Estimated by a model fitted to DFT

When trigonal SrZn2As2 (10-11) covered by tetragonal Fe2B (101) is calculated with estimated r²SCAN+rVV10 (remark: this method failed a lab check: work of separation), the work of separation is 1.6 J/m². We ran estimated r²SCAN+rVV10 on P63/mmc Re(0001) on R-3 CrBr3(0001) (remark: this method failed a lab check: work of separation) and found that its work of separation is 0.5 J/m². When monoclinic LuTaO4 (11-1) covered by hexagonal ZrNi3 (10-10) is calculated with estimated r²SCAN+rVV10 (remark: this method failed a lab check: work of separation), the work of separation is 1.4 J/m². We ran estimated r²SCAN+rVV10 on Pnma SrRuO3(100) on Pm-3m PrHg(110) and found that its work of separation is 3.4 J/m².